ML-r2SCAN meta-GGA gives Ag and Te on each other's sites in K5AgO2Te (P-4m2) (charge: 0) a site-exchange energy for two neighboring atoms of 1.9 eV.

ML-r2SCAN meta-GGA gives a pair of Ge_Al and Al_Ge antisite defects in Sn$_{2}$AlLa$_{4}$Ge$_{9}$ (P$\bar{4}$3m) (charge: 0) a site-exchange energy for two neighboring atoms of 0.4 eV.

ML-r2SCAN meta-GGA gives a pair of Fe_Si and Si_Fe antisite defects in FeTa$_{4}$Si (P4/mcc) (charge: 0) a site-exchange energy for two neighboring atoms of 0.3 eV.

ML-r2SCAN meta-GGA predicts that a pair of In_Fe and Fe_In antisite defects in Hg$_{2}$Fe$_{5}$In$_{10}$Y$_{3}$ (I4mm) (charge: 0) has a site-exchange energy for two neighboring atoms of 0.6 eV.

ML-r2SCAN meta-GGA gives a pair of La_Cu and Cu_La antisite defects in CuLa$_{3}$ (Pnma) (charge: 0) a site-exchange energy for two neighboring atoms of 2.1 eV.

ML-r2SCAN+rVV10 predicts that a pair of Mg_Cd and Cd_Mg antisite defects in CdMgSe$_{2}$ (R3m) (charge: 0) has a site-exchange energy for two neighboring atoms of 0.0 eV.

ML-r2SCAN meta-GGA predicts that Rh and Hf on each other's sites in Hf5Rh3C (P63/mcm) (charge: 0) has a site-exchange energy for two neighboring atoms of 2.0 eV.

ML-r2SCAN meta-GGA predicts that a pair of In_Pt and Pt_In antisite defects in In$_{7}$Pt$_{3}$ (Im$\bar{3}$m) (charge: 0) has a site-exchange energy for two neighboring atoms of 2.5 eV.

ML-r2SCAN meta-GGA predicts that Li and Cu on each other's sites in Li2Cu2O3 (I41/amd) (charge: 0) has a site-exchange energy for two neighboring atoms of 0.6 eV.

ML-r2SCAN meta-GGA predicts that a pair of Cu_Pd and Pd_Cu antisite defects in PdCu$_{7}$Si$_{8}$ (P$\bar{1}$) (charge: 0) has a site-exchange energy for two neighboring atoms of 0.0 eV.

ML-r2SCAN+rVV10 predicts that F and N on each other's sites in C12H8F2N2 (P21/c) (charge: 0) has a site-exchange energy for two neighboring atoms of 2.1 eV.

ML-r2SCAN meta-GGA gives a pair of Mn_Os and Os_Mn antisite defects in Rh$_{2}$OsAgMn$_{12}$ (C2) (charge: 0) a site-exchange energy for two neighboring atoms of 0.1 eV.

ML-r2SCAN meta-GGA gives Mg and Ge on each other's sites in MgTiGeO5 (C2/c) (charge: 0) a site-exchange energy for two neighboring atoms of 1.7 eV.

ML-r2SCAN meta-GGA predicts that a pair of Re_Zr and Zr_Re antisite defects in ReZrP (Pnma) (charge: 0) has a site-exchange energy for two neighboring atoms of 3.9 eV.

ML-r2SCAN meta-GGA gives a pair of Ge_Sc and Sc_Ge antisite defects in scandium digermanide (Cmcm) (charge: 0) a site-exchange energy for two neighboring atoms of 2.8 eV.

ML-r2SCAN meta-GGA predicts that a pair of Pd_Ta and Ta_Pd antisite defects in Pd$_{7}$Ta (P$\bar{6}$m2) (charge: 0) has a site-exchange energy for two neighboring atoms of 1.1 eV.

ML-r2SCAN meta-GGA gives a pair of Ni_Hf and Hf_Ni antisite defects in HfNiO$_{3}$ (Pnma) (charge: 0) a site-exchange energy for two neighboring atoms of 1.9 eV.

ML-r2SCAN+rVV10 predicts that a pair of Hf_S and S_Hf antisite defects in dihafnium sulfide (C2/m) (charge: 0) has a site-exchange energy for two neighboring atoms of 4.9 eV.

ML-r2SCAN meta-GGA gives a pair of Pd_Ge and Ge_Pd antisite defects in Sn$_{2}$GeAs$_{6}$Pd$_{3}$ (Cm) (charge: 0) a site-exchange energy for two neighboring atoms of 1.3 eV.

ML-r2SCAN+rVV10 predicts that a pair of Sr_Bi and Bi_Sr antisite defects in FeBiSr$_{2}$Se$_{5}$ (Pnma) (charge: 0) has a site-exchange energy for two neighboring atoms of 0.9 eV.

ML-r2SCAN meta-GGA predicts that Zr and Pb on each other's sites in PbZr3O2 (Cmcm) (charge: 0) has a site-exchange energy for two neighboring atoms of 3.8 eV.

ML-r2SCAN+rVV10 gives As and Mg on each other's sites in Li2MgAs2 (R-3m) (charge: 0) a site-exchange energy for two neighboring atoms of 3.1 eV.

ML-r2SCAN meta-GGA predicts that a pair of Mo_Ni and Ni_Mo antisite defects in CuNi$_{2}$Mo (Pmmm) (charge: 0) has a site-exchange energy for two neighboring atoms of 1.1 eV.

ML-r2SCAN meta-GGA predicts that a pair of Ba_Ti and Ti_Ba antisite defects in Ti$_{3}$Zr$_{3}$Ba$_{3}$N$_{10}$ (P2$_{1}$/m) (charge: 0) has a site-exchange energy for two neighboring atoms of 4.2 eV.